About these data: all values are estimated by a machine-learned model of the named method and are neither calculated nor measured. Some random noise has been added.

For a system consisting of silicon containing interstitial Ru attached to a single Ge2V defect, the surrogate HSE06 trap binding energy (last interstitial only, all species neutral, positive if trapped) is 4.2 eV.
This section concerns Sn(100) on wolframite-type ZnWO4(010) with an amount of O equivalent to 1.10 ML where the two meet (remark: this method failed a lab check: a work of adhesion's change between two substrates), whose relaxed separation work (lower of the values for leaving the impurity on the film or on the substrate) in surrogate r2SCAN+rVV10 is about 0.43 J/m².
According to surrogate r2SCAN, the separation energy per unit area (after relaxation, impurity kept on the side that minimizes the energy) for the Al(001)/Al-ended aluminium diboride-type AlB2(0001) junction incorporating B at a dose of 3.2e14 cm^-2 (remark: not checked against measurements) equals 1.8 J/m².
If surrogate r2SCAN is used for the O interstitial at the buried interface of amorphous ErLaO3-covered Si(001) (remark: an idealized interface; a learned potential made the glass), the resulting energy of segregation (dopant at the optimal interface site minus dopant in the semiconductor) is -1.35 eV.
[surrogate r2SCAN] The relaxed work of separation for an overlayer of Ir(111) on ZnTiO3(0001) (ilmenite structure) with an amount of O equivalent to 0.62 ML at the buried interface (remark: not checked against measurements) is 0.32 J/m².
Surrogate HSE06 puts the neutral-pair binding energy (positive when the pair is more stable than its separate neutral parts) for 4H-SiC containing Cu at a site normally held by Si and Ti at an interstitial site as nearest neighbours at 5.2 eV.
In this work, the neutral complex binding energy for substitutional H on the S site adjacent to one As atom in place of a host S atom in monolayer MoS2 at the surrogate HSE06 level is 1.3 eV.
Result for Au(111) bonded to tungsten carbide-type MoC(10-10) with O at a coverage of 0.92 ML in between (remark: not checked against measurements), surrogate r2SCAN level, relaxed work of adhesion: 0.0 J/m².
Note on Br at a site normally held by O and W occupying one Ge site in adjacent positions in the quartz-type GeO2 lattice: neutral-pair binding energy with surrogate HSE06 is 3.28 eV.
Result for the 1NN complex of the Sr_Zn substitutional defect with an interstitial S atom in ZnS, surrogate HSE06 level, pair dissociation energy (energy needed to split the neutral pair into isolated neutral defects): 0.8 eV.
Evaluating the binding energy (separated minus paired, all defects neutral) for the As_Sn substitutional defect as a nearest neighbour of Cu on the Sn sublattice in rutile SnO2 with surrogate HSE06 gives 2.2 eV.
In the case of Rh(111) bonded to lithium niobate-type LiNbO3(11-20) with a sheet density of 1.1e15 O atoms per cm² in between (remark: this method failed a lab check: a work of adhesion's change between two substrates), the interfacial work of separation from surrogate r2SCAN+rVV10 is 0.19 J/m².
The surrogate HSE06 number for the binding energy (energy released when two neutral defects form a neutral pair) of a pair of adjacent defects in rock-salt MgO comprising substitutional Te on the O site and an extra Mn atom between lattice sites is about 1.43 eV.
Next is Ba at a site normally held by Sc and the Sb-on-O substitution in adjacent positions in the bixbyite Sc2O3 lattice, where surrogate HSE06 puts the neutral-pair binding energy at about 1.5 eV.
Within surrogate HSE06, the defect-pair binding energy (all species neutral, positive for attraction) for monolayer MoSe2 with W occupying one Mo site sitting right next to Pd substituting for Mo comes to 1.1 eV.
Modelling the nearest-neighbour configuration of Pd occupying one B site and one Bi atom in place of a host N atom in cubic BN with surrogate HSE06, one finds that the pair dissociation energy (energy needed to split the neutral pair into isolated neutral defects) is 2.4 eV.
The surrogate HSE06 data give the total neutral-cluster binding energy for a vacancy whose nearest neighbours include one Ga and three As in germanium as 5.1 eV.
Estimated binding energy (cost of moving the two defects far apart, all species neutral) for a defect pair in zinc-blende ZnSe with As at a site normally held by Zn next to a vacant Zn site (surrogate HSE06): 2.78 eV.
